Estimated by a model fitted to DFT

## bixbyite scandium sesquioxide (Ia-3, no. 206), selenium interstitial migration, doubly positive
ML-estimated r²SCAN results
migration barrier: 1.66 eV

## Ge (Fd-3m), Ru migration by the interstitial mechanism, diamond-cubic, charge +2
ML-r²SCAN results
migration barrier: 0.89 eV

## alpha-quartz germanium(IV) oxide (P3121, no. 152), sodium–vacancy complex (Na_Ge–v_O)
ML-HSE results
remark: shallow levels aren't counted
(+1/+2) defect level above the top of the valence band: 0.44 eV

## zircon-type hafnium(IV) silicate, manganese–cobalt complex (Mn_Hf–Co_i)
ML-HSE results
E_bind (energy cost of separating the pair) for neutral defects: 5.17 eV

## cubic boron monoarsenide (F-43m, no. 216), yttrium–nitrogen complex (Y_B–N_i)
ML-estimated HSE results
E_bind (energy cost of separating the pair) for n-type limit, EF = Ec: 0.35 eV

## HfZrO4 (Pc), O on Zr's site next to Y on Zr's site, an ordered alloy
estimated HSE results
E_bind (energy cost of separating the pair) for O_Zr× + Y_Zr′ -> (O_Zr-Y_Zr)′: 0.47 eV

## 4H-SiC (P63mc), H on C's site next to interstitial Ni
ML-HSE results
remark: shallow levels aren't counted
(0/+1) defect level above the top of the valence band: 0.97 eV

## monoclinic hafnium(IV) oxide (P21/c, no. 14), iron interstitial migration, triply positive
estimated HSE results
migration barrier: 3.34 eV

## A-lanthanum sesquioxide, aluminum–bromine complex (Al_La–Br_O)
estimated HSE results
remark: shallow levels aren't counted
(−1/+1) defect level below the bottom of the conduction band: 0.64 eV

## alpha-quartz silicon(IV) oxide, calcium–sodium complex (Ca_Si–Na_i)
ML-HSE results
remark: shallow levels aren't counted
(−1/0) defect level below the bottom of the conduction band: 5.56 eV

## cubic yttrium sesquioxide (Ia-3, no. 206), lithium–oxygen complex (Li_Y–O_i)
estimated HSE results
remark: shallow levels aren't counted
(0/+1) defect level above the top of the valence band: 0.83 eV

## CaF2 (Fm-3m), K on Ca's site next to interstitial Cu
ML-predicted HSE results
E_bind (energy cost of separating the pair) for K_Ca′ + Cu_i•• -> (K_Ca-Cu_i)•: 1.17 eV

## indium monophosphide, nickel interstitial migration, doubly positive
ML-predicted r²SCAN results
migration barrier: 0.89 eV

## cubic diamond (carbon), silicon–manganese complex (Si_C–Mn_i)
ML-predicted HSE results
remark: shallow levels aren't counted
acceptor ionization energy (−1/0): 4.76 eV

## orthorhombic yttrium(III) fluoride (Pnma, no. 62), cobalt interstitial migration, singly positive
estimated HSE results
migration barrier: 1.37 eV

## 2H-tungsten(IV) selenide, carbon–titanium complex (C_W–Ti_W)
ML-estimated HSE results
remark: shallow levels aren't counted
(−2/−1) defect level above the top of the valence band: 0.71 eV

## gallium mononitride, fluorine–nickel complex (F_i–Ni_i)
ML-predicted HSE results
E_bind (energy cost of separating the pair) for F_i′ + Ni_i• -> (F_i-Ni_i)×: 0.91 eV

## CuAu-type InGaAs2, strontium–chlorine complex (Sr_In–Cl_i), ordered arrangement of the alloy atoms
ML-estimated HSE results
E_bind (energy cost of separating the pair) for EF = Ev + Eg/2: 0.69 eV

## CdTe (F-43m), Ti migration by the vacancy mechanism, zinc-blende, on Cd's site, paired with a vacancy of Cd, charge 0
surrogate r²SCAN results
migration barrier: 1.36 eV

## gallium monophosphide, oxygen–copper complex (O_P–Cu_i)
ML-predicted HSE results
E_bind (energy cost of separating the pair) for p-type limit, EF = Ev: -0.1 eV

## corundum aluminum(III) oxide (R-3c, no. 167), tungsten interstitial migration, singly positive
ML-r²SCAN results
migration barrier: 2.85 eV

## LaAlO3 (R-3c), H migration by the interstitial mechanism, rhombohedral, charge +1
ML-estimated r²SCAN results
migration barrier: 0.81 eV

## magnesium monoxide, vacancy-assisted diffusion of substitutional phosphorus on oxygen sites, triply positive
ML-estimated HSE results
migration barrier: 2.52 eV

## monoclinic zirconium(IV) oxide, hafnium–rhenium complex (Hf_Zr–Re_Zr)
estimated HSE results
E_bind (energy cost of separating the pair) for neutral defects: 0 eV